Output of a DFT surrogate (not calculations)

With ML-DFT (r2SCAN), we obtain for SrAg$_{8}$C$_{6}$OF$_{7}$ (P$\bar{3}$m1) a ħω_p of 3.06 eV.